Mn2Dy3Si3 in Cmcm, no. 63 by ML-r2SCAN+rVV10 (remark: 4f moments left out) -> energy by which FM order is favored over the best competing order -76 meV per magnetic atom
TiAlNi5 in P4/mmm, no. 123 by ML-r²SCAN -> energy by which FM order is favored over the best competing order 5 meV per magnetic atom
Pm2Mn4Ta in Cmcm, no. 63 by ML-r²SCAN (remark: 4f moments left out) -> energy by which FM order is favored over the best competing order -117 meV per magnetic atom
TaRuB3 in Cmcm by ML-r²SCAN -> energy by which FM order is favored over the best competing order -3 meV per magnetic atom
NaSc2V4 in I41/amd, no. 141 by ML-r2SCAN+rVV10 -> energy by which FM order is favored over the best competing order -20 meV per magnetic atom
Ni7V2ScRb7O20 in P-1, no. 2 by ML-HSE -> energy by which FM order is favored over the best competing order -3 meV per magnetic atom
Cr7AlO12 in R-3, no. 148 by ML-HSE -> energy by which FM order is favored over the best competing order -57 meV per magnetic atom
Mn7CaSi16O40 in P1, no. 1 by ML-r2SCAN+U -> energy by which FM order is favored over the best competing order -4 meV per magnetic atom
TaRu3Eu2Ba6O18 in P3m1, no. 156 by ML-r²SCAN -> energy by which FM order is favored over the best competing order -12 meV per magnetic atom
CuAs2O6 in C2/m, no. 12 by ML-r2SCAN+U+rVV10 -> energy by which FM order is favored over the best competing order -7 meV per magnetic atom
Mo2Th2C3 in C2/m, no. 12 by ML-r²SCAN -> energy by which FM order is favored over the best competing order -3 meV per magnetic atom
LaGdAl4 in Cmmm by ML-r²SCAN -> energy by which FM order is favored over the best competing order -7 meV per magnetic atom
Ra3Ni6V2O24As4 in P1, no. 1 by ML-r2SCAN+U+rVV10 -> energy by which FM order is favored over the best competing order -6 meV per magnetic atom
CuHo2Si4O12 in P-1, no. 2 by ML-r2SCAN+rVV10 (remark: 4f moments left out) -> energy by which FM order is favored over the best competing order 0 meV per magnetic atom
V5CrF24 in P-1, no. 2 by ML-r2SCAN+rVV10 -> energy by which FM order is favored over the best competing order -3 meV per magnetic atom
Mn11Ta6O26 in P-1 by ML-r2SCAN+U -> energy by which FM order is favored over the best competing order -26 meV per magnetic atom
O2ZrCo9 in R-3m, no. 166 by ML-r²SCAN -> energy by which FM order is favored over the best competing order 61 meV per magnetic atom
Ir3Lu2B6 in Cmmm, no. 65 by ML-r²SCAN -> energy by which FM order is favored over the best competing order -1 meV per magnetic atom
FeLaNiAgO4 in Pm, no. 6 by ML-r2SCAN+U -> energy by which FM order is favored over the best competing order -75 meV per magnetic atom
Sc22Ni7O40 in P2, no. 3 by ML-r2SCAN+U -> energy by which FM order is favored over the best competing order -7 meV per magnetic atom
Magnéli phase V9O17 by ML-r2SCAN+U -> energy by which FM order is favored over the best competing order 7 meV per magnetic atom
MnSr2O4 in I4/mmm, no. 139 by ML-r²SCAN -> energy by which FM order is favored over the best competing order -66 meV per magnetic atom
OsK2F6 in P-3m1, no. 164 by ML-r2SCAN+U -> energy by which FM order is favored over the best competing order -1 meV per magnetic atom
FeNi3Ti4 in Im-3m, no. 229 by ML-r²SCAN -> energy by which FM order is favored over the best competing order 5 meV per magnetic atom